| crystal | symmetry | case | functional | remark | result |
|---|---|---|---|---|---|
| interface of Zn0.625Cd0.375S0.125Se0.875 with Al0.75In0.25As on In0.75Al0.25As(110) | - | - | ML-HSE06 + spin-orbit coupling | this method failed a lab check | CBM of In0.25Al0.75As relative to Zn0.625Cd0.375S0.125Se0.875 0.54 eV |
| P63/mmc MoSe2(0001) on P-3m1 ZrSe2(0001) | - | - | ML-r2SCAN+rVV10 with HSE06 band edges | - | VBM of MoSe2 relative to ZrSe2 0.37 eV |
| interface of Hg0.125Zn0.6875Cd0.1875S with In0.1875Al0.8125As0.9375Sb0.0625 on AlAs0.875Sb0.125(110) | - | - | ML-HSE06 + spin-orbit coupling | this method failed a lab check | VBM of Hg0.125Zn0.6875Cd0.1875S relative to In0.1875Al0.8125As0.9375Sb0.0625 -1.06 eV |
| Pb(111)–Al-terminated Nb2AlC(0001) interface | - | - | ML-r2SCAN+rVV10 | this method failed a lab check | ideal work of separation 1.58 J/m² |
| AgCdGaF6 (silver cadmium gallium fluoride) | P-31c, trigonal | - | ML-DFT-r2SCAN | - | total (electronic + ionic) dielectric constant 6.47 |
| Ni(001) on MgO(110) (rock salt structure) | - | - | ML-r2SCAN+rVV10 with HSE06 band edges | - | electron injection barrier 3.13 eV |
| ZrZn/InP(100) Schottky junction | - | - | ML-r2SCAN with HSE06 band edges | this method failed a lab check | electron injection barrier 0.30 eV |
| film of TiN(100) [Fm-3m] on BaZnO2(10-10) [P3_121] | - | - | ML-r2SCAN+rVV10 with HSE06 band edges | this method failed a lab check | electron injection barrier 0.60 eV |
| La2RhIrIn4 intermetallic | Amm2, orthorhombic | - | ML-DFT-r2SCAN | - | K0 85 GPa |
| Zn | Fm-3m | (331) surface | ML-BEEF-vdW, on RPBE's structures | - | energy of adsorption Ead of hydrogen at the BEEF-vdW level 0.46 eV |
| NiRhPt intermetallic | I4mm, tetragonal | - | ML-DFT-r2SCAN | - | E_f -0.04 eV/atom |
| interface of GaP with In0.5Ga0.5As0.875P0.125 on GaAs(001) | - | - | ML-HSE06 + spin-orbit coupling | this method failed a lab check | CBM of In0.5Ga0.5As0.875P0.125 relative to GaP -0.32 eV |
| Br9 Fr3 Sb2 | P-3m1, trigonal | - | ML-DFT-HSE06 | - | estimated VBM–CBM gap 2.37 eV |
| Pt(111)–BaWO4(001) interface | - | - | ML-r2SCAN+rVV10 with HSE06 band edges | - | electron injection barrier 2.88 eV |
| alpha-Mg2GeO4 | - | v_Mg migration, ion charge: 2, path: the easiest | ML-r2SCAN on a learned potential's paths | - | migration barrier 0.79 eV |
| a-Si0.62Y0.33Al0.05O1.68N0.09 | - | - | ML-r2SCAN+rVV10 | a learned potential made the glass | ρ 3.44 g/cc |
| K8HfO6 (potassium hafnium oxide) | P6_3cm, hexagonal | - | ML-DFT-HSE06 | - | estimated VBM–CBM gap 3.17 eV |
| Cu2GaAlO4 (copper gallium aluminum oxide) | P-3m1, trigonal | point defect H_i | ML-DFT-HSE06 | further charges may be stable | transition level ε(1+/0) measured from the VBM 0.71 eV |
| a-(HfO2)0.474(B2O3)0.192(TiO2)0.244(Al2O3)0.09 | - | - | ML-DFT-r2SCAN | a learned potential made the glass | total dielectric constant (electronic + ionic) 13.5 |
| Be2 O4 Si1 | Pbam, orthorhombic | (011) slab | ML-DFT-r2SCAN | - | surface energy γ 0.95 J/m² |
| Rh(111)–ZnTiO3(10−14) interface | - | - | ML-r2SCAN+rVV10 with HSE06 band edges | - | electron injection barrier 1.75 eV |
| CdSiAs2(110) [I-42d]/MoSe2(0001) [P6_3/mmc] heterojunction | - | - | ML-r2SCAN+rVV10 with HSE06 band edges | - | VBM of CdSiAs2 relative to MoSe2 0.04 eV |
| YNiRhGa2 intermetallic | I-4m2, tetragonal | - | ML-DFT-r2SCAN | - | E_f -0.73 eV/atom |
| LaIr3Nb2 | P6/mmm | (10-11) surface | ML-DFT-r2SCAN | - | work function 3.59 eV |